Estimated by a model fitted to DFT

crystal  space group  system  theory  remark  result
wurtzite BeO  -  titanium dopant on a beryllium site neighboring a silicon dopant on an oxygen site (TiBe–SiO)  ML-estimated HSE06  -  E_b (positive = bound) for Si_{O} (q = 0) + Ti_{Be} (q = +1) -> (Si_{O}-Ti_{Be}) (q = +1) 3.08 eV
diamond-cubic Ge  Fd-3m, cubic  nickel in an interstitial position neighboring substitutional tin (Ni_{i}–Sn_{Ge})  ML-estimated HSE06  -  E_b (positive = bound) for Sn_{Ge} (q = 0) + Ni_{i} (q = 0) -> (Sn_{Ge}-Ni_{i}) (q = 0) -0.03 eV
zinc-blende InP  -  titanium dopant on an indium site neighboring a molybdenum dopant on an indium site (TiIn–MoIn)  estimated HSE06  -  E_b (positive = bound) for Mo_{In} (q = +1) + Ti_{In} (q = 0) -> (Mo_{In}-Ti_{In}) (q = +1) 0.13 eV
InGaZnO4  P2/m, monoclinic  magnesium dopant on a gallium site neighboring an iron dopant on a gallium site (MgGa–FeGa), atomically ordered alloy  surrogate HSE06  -  E_b (positive = bound) for Fe_{Ga} (q = 0) + Mg_{Ga} (q = -1) -> (Fe_{Ga}-Mg_{Ga}) (q = -1) 0.05 eV
C  Fd-3m  In on C's site next to Te on C's site  ML-estimated HSE06  shallow levels aren't counted  charge-state transition level (2+/+) referenced to the VBM 0.03 eV
c-Si  -  substitutional phosphorus neighboring substitutional copper (PSi–CuSi)  ML-HSE06  -  E_b (positive = bound) for E_F at midgap 1.06 eV
hexagonal GaN  -  manganese in an interstitial position neighboring a tellurium dopant on a nitrogen site (Mn_{i}–Te_{N})  ML-predicted HSE06  shallow levels aren't counted  charge-state transition level (3+/2+) referenced to the VBM 0.99 eV
3C-SiC  -  cobalt in an interstitial position neighboring a chlorine dopant on a carbon site (Co_{i}–Cl_{C})  ML-HSE06  -  E_b (positive = bound) for Cl_{C} (q = +1) + Co_{i} (q = +1) + e⁻ -> (Cl_{C}-Co_{i}) (q = +1) 0.14 eV